Estimates, from a fitted model

Columns: ML-estimated modulus of compression [GPa]; ML-estimated formation enthalpy [eV/atom]; ML-estimated shear modulus G [GPa]
MnSrTe3 | 36.3 -0.95 17.9
Ca0.97Ti0.52Si1.42Ge0.08O5 | 126 -3.24 60
DyGeO (space group Cmcm) | 97 -2.37 50
Be5Ti | 122 -0.21 114
Mn4P12Sm | 135 -0.53 107
CGe | 198 0.12 164
GaTeH | 19.3 -0.19 12.6
K6O23Si10 | 84 -2.97 48.7
NRu3 | 286 0.07 109
V0.95S0.05 | 174 -0.14 51
HgTe0.9108Se0.0092 | 43.0 -0.17 14.5
BiS | 40.1 -0.30 18.1
Lu2Mn3O12Si3 | 139 -3.08 68
K2O2Zn | 48.4 -1.60 18.9
SiTa2 | 221 -0.54 128
C3N | 40.2 0.19 34.5
La0.8Ba0.2CoO3 | 145 -2.51 76
F6FeK3 | 38.4 -2.91 17.3
PrRb4Sb12 | 21.9 -0.42 12.4
N2Zn | 80 0.12 36.4
NbPbTe0.06S1.94 | 69 -0.98 26.3
Ba0.7La0.3FeO2.833 (space group Pm-3m) | 145 -2.53 77
PdSn2V | 103 -0.31 42.0
F5LiSi | 20.7 -3.42 19.3
BeSn0.4Ge0.6As2 (space group I-42d) | 74 -0.20 49.3
SrCo1.48Ni0.52As2 | 65 -0.65 35.1
Fe0.98Co0.02Te0.92 | 33.5 -0.13 19.6
CeCs4S12Si4 | 20.8 -1.44 10.9
OCl2 | 8.8 0.02 5.2
EuO3Y (space group Pnma) | 147 -3.72 69
La0.1Ce0.9 (space group Fm-3m) | 21.5 -0.09 13.2
B6FeLi2N13Zn8 | 127 -0.65 55